Approximate values from a learned model for possibly hypothetical materials:

## ScCoPtO4 in Imma
ML-r2SCAN+U shifted to the HSE06 gap results
refractive index at 589 nm (along c): 2.52

## Mg5Ni3GeS10 in Cm
ML-r2SCAN shifted to the HSE06 gap results
refractive index at 589 nm (along c): 2.58

## Bi2SSeCl2 in P2/m
ML-r2SCAN shifted to the HSE06 gap + SOC results
refractive index at 589 nm (along c): 3.39

## CdSnAs2 in I-42d
ML-r2SCAN+rVV10 shifted to the HSE06 gap results
refractive index at 589 nm (along c): 4.04

## MnO2 in R3m
ML-r2SCAN+rVV10 shifted to the HSE06 gap results
refractive index at 589 nm (along c): 2.35

## KCeOTe in P4/nmm
ML-r2SCAN shifted to the HSE06 gap results
refractive index at 589 nm (along c): 2.06

## Hf4Te3S2O12 in P321
ML-r2SCAN+rVV10 shifted to the HSE06 gap results
refractive index at 589 nm (along c): 2.10

## LaLuTeO6 in P-31c
ML-r2SCAN shifted to the HSE06 gap results
refractive index at 589 nm (along c): 1.87

## SrYAgS3 in Cmcm
ML-r2SCAN+rVV10 shifted to the HSE06 gap results
refractive index at 589 nm (along c): 2.56

## In2TiO5 in Cmcm
ML-r2SCAN+U shifted to the HSE06 gap results
refractive index at 589 nm (along c): 2.09

## K3Rb9Ga4P8 in Ibam
ML-r2SCAN+rVV10 shifted to the HSE06 gap results
refractive index at 589 nm (along c): 2.99

## CsInAsH in P3m1
ML-r2SCAN+rVV10 shifted to the HSE06 gap results
refractive index at 589 nm (along c): 2.51

## Fr3FeCl5 in I422
ML-r2SCAN+U+rVV10 shifted to the HSE06 gap results
refractive index at 589 nm (along c): 1.70

## SrBiO2I in Cmcm
ML-r2SCAN shifted to the HSE06 gap results
refractive index at 589 nm (along c): 2.24

## Sr4N2AtI in R-3m
ML-r2SCAN+rVV10 shifted to the HSE06 gap results
refractive index at 589 nm (along c): 2.43

## Ra3(VO4)2 in R-3m
ML-r2SCAN shifted to the HSE06 gap results
refractive index at 589 nm (along c): 2.00

## BaTaAlMo3O9 in R-3
ML-r2SCAN shifted to the HSE06 gap results
refractive index at 589 nm (along c): 2.52

## Ba2Li2Be2SnGeSb6 in P21/c
ML-r2SCAN shifted to the HSE06 gap results
refractive index at 589 nm (along c): 3.99

## SrMg2As2 in P-3m1
ML-r2SCAN shifted to the HSE06 gap results
refractive index at 589 nm (along c): 3.13

## TbB12H12 in P31c
ML-r2SCAN shifted to the HSE06 gap results
refractive index at 589 nm (along c): 1.89

## CaN2 in I4/mmm
ML-r2SCAN shifted to the HSE06 gap results
refractive index at 589 nm (along c): 3.61

## CH14CoN11O7 in I41md
ML-r2SCAN+rVV10 shifted to the HSE06 gap results
refractive index at 589 nm (along c): 1.75

## LuHf2Sb2O8F in P212121
ML-r2SCAN shifted to the HSE06 gap results
refractive index at 589 nm (along c): 2.10

## Fr2ZnNH in P21/m
ML-r2SCAN+rVV10 shifted to the HSE06 gap results
refractive index at 589 nm (along c): 2.37

## Cs3Ni2F7 in Cmmm
ML-r2SCAN+U+rVV10 shifted to the HSE06 gap results
refractive index at 589 nm (along c): 1.57

## ScNbO3 in R-3
ML-r2SCAN+U shifted to the HSE06 gap results
refractive index at 589 nm (along c): 3.03

## KPtAtS6 in P312
ML-r2SCAN shifted to the HSE06 gap results
refractive index at 589 nm (along c): 2.77

## Cs3ThY3S8 in R-3m
ML-r2SCAN+rVV10 shifted to the HSE06 gap results
refractive index at 589 nm (along c): 2.15

## LaYSeO6 in P-31c
ML-r2SCAN shifted to the HSE06 gap results
refractive index at 589 nm (along c): 1.93

## MgPb3SeS6 in P-3
ML-r2SCAN+rVV10 shifted to the HSE06 gap results
refractive index at 589 nm (along c): 3.58

## Zn2FeGeS4 in I-4
ML-r2SCAN shifted to the HSE06 gap results
refractive index at 589 nm (along c): 2.80

## CsRbFe2Sb2O7 in Imm2
ML-r2SCAN shifted to the HSE06 gap results
refractive index at 589 nm (along c): 1.89